crystal; theory; remark; result
BaTiO₃/LaScO₃ heterojunction on a (001) K₀.₅Ag₀.₅Ta₀.₂₅Sb₀.₇₅O₃ substrate; an ML model of a dielectric-dependent hybrid+SOC; this method failed a lab check; valence band offset E_v(BaTiO₃) − E_v(LaScO₃) 0.21 eV
K₀.₅Na₀.₅Ta₀.₂₅Nb₀.₇₅O₃/Ba₀.₅Ca₀.₅TiO₃ heterojunction on a (001) SrTiO₃ substrate; an ML model of a dielectric-dependent hybrid+SOC; this method failed a lab check; valence band offset E_v(K₀.₅Na₀.₅Ta₀.₂₅Nb₀.₇₅O₃) − E_v(Ba₀.₅Ca₀.₅TiO₃) -0.30 eV
SrHf₀.₅Sn₀.₅O₃/Sr₀.₅Pb₀.₅HfO₃ heterojunction on a (001) Ba₀.₅Ca₀.₅HfO₃ substrate; an ML model of a dielectric-dependent hybrid+SOC; this method failed a lab check; valence band offset E_v(SrHf₀.₅Sn₀.₅O₃) − E_v(Sr₀.₅Pb₀.₅HfO₃) -1.34 eV
La₀.₅Bi₀.₅AlO₃/PbTi₀.₇₅Ge₀.₂₅O₃ heterojunction on a (001) KTaO₃ substrate; an ML model of a dielectric-dependent hybrid+SOC; this method failed a lab check; valence band offset E_v(La₀.₅Bi₀.₅AlO₃) − E_v(PbTi₀.₇₅Ge₀.₂₅O₃) -0.82 eV
SrHf₀.₅Sn₀.₅O₃/K₀.₅Na₀.₅Ta₀.₅Nb₀.₅O₃ heterojunction on a (001) BaSn₀.₅Ge₀.₅O₃ substrate; an ML model of a dielectric-dependent hybrid+SOC; this method failed a lab check; valence band offset E_v(SrHf₀.₅Sn₀.₅O₃) − E_v(K₀.₅Na₀.₅Ta₀.₅Nb₀.₅O₃) -0.60 eV
β-AlIn₀.₅Ga₀.₅O₃/β-Al₀.₇₅Ga₁.₂₅O₃ heterojunction on a (010) β-In₀.₂₅Ga₁.₇₅O₃ substrate; an ML model of a dielectric-dependent hybrid+SOC; this method failed a lab check; valence band offset E_v(β-AlIn₀.₅Ga₀.₅O₃) − E_v(β-Al₀.₇₅Ga₁.₂₅O₃) -0.11 eV
SrSn₀.₇₅Ge₀.₂₅O₃/LaAl₀.₂₅Lu₀.₇₅O₃ heterojunction on a (001) SrTiO₃ substrate; an ML model of a dielectric-dependent hybrid+SOC; this method failed a lab check; valence band offset E_v(SrSn₀.₇₅Ge₀.₂₅O₃) − E_v(LaAl₀.₂₅Lu₀.₇₅O₃) -1.15 eV
La₀.₅Y₀.₅ScO₃/LaAlO₃ heterojunction on a (001) KNbO₃ substrate; an ML model of a dielectric-dependent hybrid+SOC; this method failed a lab check; valence band offset E_v(La₀.₅Y₀.₅ScO₃) − E_v(LaAlO₃) -0.15 eV